A fitted model's guesses for known or invented materials (not calculations):

| Crystal | Symmetry | Case | Functional | Remark | Result |
|---|---|---|---|---|---|
| SnZn₂Sb₂Te | P3m1 | (011̄1) surface plane | ML-r2SCAN+rVV10 | - | surface energy σ 0.57 J m-2 |
| U₃Co₂ | Cmcm | uranium diffusion via vacancies, path: the easiest | ML-r2SCAN on a learned potential's paths | - | activation barrier for hopping 0.85 eV |
| Cu₅Rh₅Sr₂ | Pmmm | (110) surface plane | ML-DFT (r2SCAN) | - | work function 3.49 eV |
| AlAcLi₂S₄ | I4̄2m | point defect V_S, under the most favorable growth conditions for the defect | ML-r2SCAN with HSE06 band edges | further charges may be stable | formation energy with the Fermi level at midgap 0.87 eV |
| Cu₃Ge(100) (Pmmn)/InGaZnO₄(112̄0) (R3m) interface | - | - | ML-r2SCAN+rVV10 | this method failed a lab check | W_sep 1.19 J m-2 |
| WNbHfO₆ | P4mm | - | ML-DFT (r2SCAN) | - | formation enthalpy -2.79 eV per atom |
| Sr₃Ru on a-Al₂O₃ | - | - | ML-DFT (r2SCAN) | a learned potential made the glass; this method failed a lab check | effective metal work function 3.25 eV |
| V₂Cr₂OF₆ | Fd3̄m | (211) surface plane | ML-r2SCAN+U | - | ionization potential (IP) 3.91 eV |
| TiIr₃/InGaAs₂(001) | - | - | ML-r2SCAN with HSE06 band edges | this method failed a lab check | electron barrier height 0.00 eV |
| Be₁₅Zn₂Ca₂ | R3̄m | - | ML-DFT (r2SCAN) | - | formation enthalpy -0.04 eV per atom |
| amorphous Zr-Si-Zn-Te-O (cation ratio Zr:Si:Zn:Te = 38:33:21:8) | - | - | ML-r2SCAN+rVV10 | a learned potential made the glass | mass per unit volume 4.37 g cm⁻³ |
| PdBi₂/single-layer h-BN | - | - | ML-r2SCAN+rVV10 with HSE06 band edges | this method failed a lab check | electron barrier height 2.48 eV |
| amorphous cobalt-niobium-tantalum-iron (67 at.% Co, 19 at.% Nb, 9 at.% Ta and 5 at.% Fe) | - | - | ML-DFT (r2SCAN) | a learned potential made the glass; the modulus is about 15% above a fully relaxed glass's | elastic modulus 159 GPa |
| Mg₅ScSnGeRuRh₇ | F4̄3m | - | ML-DFT (r2SCAN) | - | Drude plasma frequency 3.91 eV |
| Ba3CaTe2As4S8 | Cmmm | - | ML-r2SCAN and r2SCAN+rVV10 | - | optical dielectric constant 9.4 |
| C₁₈H₂₂NbN₄O₁₆ | P1̄ | - | ML-hybrid DFT (HSE06) | - | predicted electronic band gap 2.72 eV |
| Th2GeSi | Pmc21 | - | ML-DFT (r2SCAN) | - | predicted electronic band gap 0.00 eV |
| amorphous antimony-sulfur (35 at.% Sb and 65 at.% S) | - | - | ML-r2SCAN+D3 | a learned potential made the glass | E_form -0.19 eV per atom |
| Mo₂Zn₂Li₂O₁₁ | P4̄m2 | - | ML-DFT (r2SCAN) | - | shear modulus of elasticity 21.5 GPa |
| AlLa₃O₆ | Cmc2₁ | point defect Zn_Al | ML-r2SCAN with HSE06 band edges | further charges may be stable | (0/1+) CTL above the VBM 0.61 eV |
| junction between Si₀.₉₃₇₅Sn₀.₀₆₂₅ and Si₀.₈₇₅Ge₀.₁₂₅ (substrate: Si₀.₅Ge₀.₅(110)) | - | - | ML-HSE06 + SOC | this method failed a lab check | valence band offset ΔE_v (positive if lower in Si₀.₈₇₅Ge₀.₁₂₅) 0.02 eV |
| Sn₂GeRuS₄ | P1 | temperature: 300 | ML-r2SCAN+rVV10 | - | Tr(κ_L)/3 of the isotopically pure material at 300 K (BTE, r2SCAN functional) 9.8 W/(m·K) |
| CdK₂SiTe₂S₂ | Fmm2 | - | ML-DFT (r2SCAN) | - | bulk elastic modulus 21.1 GPa |
| β-Ga2O3/β-Al0.25Ga1.75O3 on β-Al0.25In0.25Ga1.5O3(010) | - | - | an ML model of a dielectric-dependent hybrid + SOC | this method failed a lab check | valence band offset ΔE_v (positive if lower in β-Al₀.₂₅Ga₁.₇₅O₃) -0.03 eV |
| MgBiO(AsO4) | P-1 | at 300 K | ML-DFT (r2SCAN) | - | lattice contribution to thermal conductivity in the isotopically pure limit 4.4 W/(m·K) |
| amorphous (Sn₀.₆₄Si₀.₃₆)O₂ | - | - | ML-DFT (r2SCAN) | a learned potential made the glass | static relative permittivity ε_r 10.0 |
| CuBiS₃ | Pnma | - | ML-hybrid DFT (HSE06) | - | predicted electronic band gap 0.75 eV |
| amorphous Ta-doped TeO₂ (11 cation % Ta) | - | - | ML-r2SCAN with HSE06's shift | a learned potential made the glass; this method failed a lab check | predicted optical band gap E_g from the Tauc plot 3.59 eV |
| lanthanum | P6₃/mmc | single zirconium impurity atom | ML-DFT (r2SCAN) | - | heat of solution with respect to the pure elemental solute 0.65 eV |
| Ti5GaSb4 | R-3m | - | ML-r2SCAN+rVV10 | - | shear modulus of elasticity 58 GPa |
| amorphous Zr41N27Hf17Ta15 oxide | - | - | ML-r2SCAN with HSE06's shift | a learned potential made the glass; this method failed a lab check | predicted optical band gap E_g from the Tauc plot 4.20 eV |
| Ra₂SiF₈ | C2/m | - | ML-DFT (r2SCAN) | without LO-TO splitting | top zone-centre optical mode 742 cm⁻¹ |